Estimates for ideal, clean interfaces

{"compound": "AlN (11−20) with a Hf (0001) overlayer", "method": "ML-r²SCAN+rVV10", "remark": "this method failed its lab check", "work of separation [J/m²]": 2.72}
{"compound": "Cu (100) [Fm-3m]/NdTe (100) [Fm-3m] interface", "method": "ML-r²SCAN+rVV10", "work of separation [J/m²]": 1.62}
{"compound": "Ba3In2O6 (001) [I4/mmm]/SrCuAs (10-10) [P6_3/mmc] interface", "method": "ML-r²SCAN+rVV10", "work of separation [J/m²]": 1.02}
{"compound": "Sm2O2S (01-11) [P-3m1]/ZnO (11-20) [P6_3mc] interface", "method": "ML-r²SCAN+rVV10", "work of separation [J/m²]": 1.29}
{"compound": "NbRh3 (100) [Pm-3m]/NdAlO3 (01-12) [R-3c] interface", "method": "ML-r²SCAN+rVV10", "remark": "this method failed a lab check: work of separation", "work of separation [J/m²]": 1.98}
{"compound": "Ru2Si (001) [Pnma]/TiAl (110) [P4/mmm] interface", "method": "ML-r²SCAN+rVV10", "work of separation [J/m²]": 4.12}
{"compound": "V (100) [Im-3m]/BeTe (100) [F-43m] interface", "method": "ML-r²SCAN+rVV10", "remark": "this method failed a lab check: work of separation", "work of separation [J/m²]": 2.25}
{"compound": "YVO4 (110) with a Be (0001) overlayer", "method": "ML-r²SCAN+rVV10", "remark": "this method failed a lab check: a work of adhesion's change between two substrates", "work of separation [J/m²]": 0.96}
{"compound": "TmTl (110) [Pm-3m]/ScNi2 (100) [Fd-3m] interface", "method": "ML-r²SCAN+rVV10", "work of separation [J/m²]": 2.77}
{"compound": "PdTe2 (0001) [P-3m1]/Mo2C (010) [Pbcn] interface", "method": "ML-r²SCAN+rVV10", "work of separation [J/m²]": 2.42}
{"compound": "Hf (0001) [P6_3/mmc]/Rb2Se (110) [Fm-3m] interface", "method": "ML-r²SCAN+rVV10", "remark": "this method failed a lab check: work of separation", "work of separation [J/m²]": 0.99}
{"compound": "P6/mmm SrAg5(0001) on Pm-3m SrMg(111)", "method": "ML-r²SCAN+rVV10", "work of separation [J/m²]": 1.87}
{"compound": "PdCu3 (100) [Pm-3m]/TaSb2 (10-1) [C2/m] interface", "method": "ML-r²SCAN+rVV10", "work of separation [J/m²]": 2.03}
{"compound": "CaH2 (100) [Pnma]/SiO2 (001) [I-42d] interface", "method": "ML-r²SCAN+rVV10", "work of separation [J/m²]": 2.19}
{"compound": "MgAu (100) [Pm-3m]/Na (111) [Im-3m] interface", "method": "ML-r²SCAN+rVV10", "work of separation [J/m²]": 1.56}
{"compound": "MgPd (110) [Pm-3m]/FeNi (001) [P4/mmm] interface", "method": "ML-r²SCAN+rVV10", "work of separation [J/m²]": 2.8}
{"compound": "Os (0001) [P6_3/mmc]/TaAs (103) [I4_1md] interface", "method": "ML-r²SCAN+rVV10", "work of separation [J/m²]": 3.36}
{"compound": "Nb3S4 (10-10) [P6_3/m]/ScPt (110) [Pm-3m] interface", "method": "ML-r²SCAN+rVV10", "work of separation [J/m²]": 2.03}
{"compound": "Cu3AsS4 (010) [Pmn2_1]/ZrO2 (111) [Fm-3m] interface", "method": "ML-r²SCAN+rVV10", "work of separation [J/m²]": 0.66}
{"compound": "PrMg (110) [Pm-3m]/SnO2 (110) [P4_2/mnm] interface", "method": "ML-r²SCAN+rVV10", "remark": "this method failed a lab check: work of separation", "work of separation [J/m²]": 3.67}
{"compound": "YPt3 (100) [Pm-3m]/TiN (100) [Fm-3m] interface", "method": "ML-r²SCAN+rVV10", "work of separation [J/m²]": 2.94}
{"compound": "NiAl (110) [Pm-3m]/Sc5Si3 (0001) [P6_3/mcm] interface", "method": "ML-r²SCAN+rVV10", "work of separation [J/m²]": 2.49}
{"compound": "Fm-3m HoTe(100) on C2/m Ni3Sn4(001)", "method": "ML-r²SCAN+rVV10", "work of separation [J/m²]": 1.46}
{"compound": "NbB2 (0001) [P6/mmm]/ZrB12 (111) [Fm-3m] interface", "method": "ML-r²SCAN+rVV10", "work of separation [J/m²]": 7.95}
{"compound": "CrO2 (101) [P4_2/mnm]/In (110) [I4/mmm] interface", "method": "ML-r²SCAN+rVV10", "work of separation [J/m²]": 1.58}
{"compound": "SiO2 (10-10) [P3_221]/Ba2PbO4 (110) [I4/mmm] interface", "method": "ML-r²SCAN+rVV10", "work of separation [J/m²]": 3.2}
{"compound": "SrPd5 (0001) [P6/mmm]/NdZn (111) [Pm-3m] interface", "method": "ML-r²SCAN+rVV10", "work of separation [J/m²]": 3.95}
{"compound": "I4/mcm Mo5Si3(110) on P4/mmm FePd(101)", "method": "ML-r²SCAN+rVV10", "work of separation [J/m²]": 3.8}
{"compound": "MoN (10-10) [P6_3mc]/BaNb4O6 (001) [P4/mmm] interface", "method": "ML-r²SCAN+rVV10", "work of separation [J/m²]": 2.03}
{"compound": "Zr (10-11) [P6_3/mmc]/Ge3N4 (10-10) [P31c] interface", "method": "ML-r²SCAN+rVV10", "remark": "this method failed a lab check: work of separation", "work of separation [J/m²]": 4.34}
{"compound": "LuMg (110) [Pm-3m]/BaCu2S2 (001) [Pnma] interface", "method": "ML-r²SCAN+rVV10", "remark": "this method failed a lab check: work of separation", "work of separation [J/m²]": 2.78}
{"compound": "I4/mmm In(110) on I41/a SrWO4(112)", "method": "ML-r²SCAN+rVV10", "remark": "this method failed a lab check: work of separation", "work of separation [J/m²]": 0.46}